Estimates from a network trained on simulations (not calculations).

We ran ML-r2SCAN+rVV10 on Ba5Cd5O5S2Te3 (P4/nmm) and found that its bulk/shear modulus ratio is 2.03. When Sc3NiSe4 (I-42d) is calculated with ML-DFT (r2SCAN), the N(E_F) is 0.297 per eV per atom. We ran ML-DFT (r2SCAN) on BiC2SY4 (P-6m2) and found that its imaginary permittivity ε″ at 633 nm is 10.0. When Co9MoP7Sc4 (P-62m) is calculated with ML-DFT (r2SCAN), the R at λ = 633 nm is 52.0 %. We ran ML-DFT (r2SCAN) on AgPu2S4Sn4 (C222) and found that its D(E_F) is 0.460 per eV per atom. We ran ML-r2SCAN+U+rVV10 shifted to the HSE06 gap on BaCl4Co (I4_1/amd) and found that its birefringence at 589 nm is 0.025. We ran ML-DFT (r2SCAN) on LiMg2GaS4 (I-42m) and found that its hole effective mass m_h* in the (001) plane is 1.72 mₑ. We ran ML-DFT (r2SCAN) on Fe15GeIr3Pd2Sm2 (P4/mbm) and found that its compressional wave velocity is 4.79 km s⁻¹. When Cr2O12W3 (R-3) is calculated with ML-r2SCAN+U, the splitting between the top valence band and the next same-spin band is 0.001 eV. When Ba2Ge2PdRu3Si (Cm) is calculated with ML-DFT (r2SCAN), the cell volume per atom is 21.8 A^3/atom. We ran ML-DFT (r2SCAN) on CuIrCoPt (Pmmm) and found that its lowest plasmon excitation energy is 22.8 eV. When Cr8Ru21S32Sb3 (P1) is calculated with ML-DFT (r2SCAN), the perceptual lightness L* is 73.5. When Fe2MnNi3Te6 (Imm2) is calculated with ML-r2SCAN+rVV10, the degree of spin polarisation at the Fermi energy is 20 %. We ran ML-DFT (r2SCAN) on CIn2Ni6 (P-3m1) and found that its Poisson ratio is 0.348. When Ba3PSb2 (P-62m) is calculated with ML-r2SCAN+rVV10 and r2SCAN, the binding energy of the hole polaron is 21.5 meV. When CaCu4Al2 (I4/mmm) is calculated with ML-DFT (r2SCAN), the plasmonic figure of merit −ε′/ε″ at 633 nm is 0.51. When PtRhTa (P3m1) is calculated with ML-DFT (r2SCAN), the specific isochoric heat capacity c_v at T = 298 K is 0.151 J g⁻¹ K⁻¹. We ran ML-r2SCAN+U on ordered Ta1.2Nb0.8CuO6 (P2_1/c) and found that its estimated rate of change of the minimum vertical gap with the natural logarithm of volume is 0.46 eV. We ran ML-DFT (r2SCAN) on HfOS (P2_1/c) and found that its effective longitudinal optical phonon frequency is 57.8 meV. We ran ML-DFT (r2SCAN) on V_{P} (q = 0) in Ca4N12P6S (I-43m) (phosphorus-rich environment) and found that its ΔM_net is 0.98 μB. When Ba6RhRu (C2/m) is calculated with ML-r2SCAN+rVV10, the dip reflectivity R_dip is 43.2 %. We ran ML-r2SCAN+rVV10 on GaS5Sn4 (Immm) and found that its Im ε_inter at ħω = 1.25 eV is 14.4. When CaO3Ti (011) (Cmcm) is calculated with ML-DFT (r2SCAN), the estimated forbidden gap width at the crystal surface is 2.38 eV. When F14Li8ScY (P-4n2) is calculated with ML-DFT (r2SCAN), the birefringence is 0.008.